| Formula | Symmetry | Case | Method | Specific surface energy [J/m^2] |
|---|---|---|---|---|
| Ta6Cr3Co3C2 | Imm2 | (010) facet | ML-DFT (PBEsol) | 3.20 |
| Pt3Bi4 | C2/m | (40-1) facet | ML-DFT (r2SCAN) | 0.58 |
| TiCrMn | Imma | (010) facet | ML-DFT (r2SCAN) | 2.65 |
| K2Sr2Ti2O7 | P-31m | (10-10) facet | ML-r2SCAN+U | 0.67 |
| CdRh2O4 | Fd-3m | (100) facet | ML-DFT (r2SCAN) | 1.64 |
| Na2GaMoO4 | R-3m | (01-15) facet | ML-r2SCAN+U | 1.12 |
| InBi2WSe6 | P-6 | (0001) facet | ML-DFT (r2SCAN) | 0.05 |
| Ra3CaTa2O9 | P-3m1 | (01-11) facet | ML-DFT (r2SCAN) | 1.08 |